Estimated by a model fitted to DFT

With surrogate r2SCAN+rVV10, we obtain for cubic ScPt(110)/tetragonal NbGa3(001) a work of separation (WoS) of 2.61 J m-2.
With surrogate r2SCAN+rVV10, we obtain for cubic Cu3Au(110)/orthorhombic Cu3Sn(100) a work of separation (WoS) of 2.47 J m-2.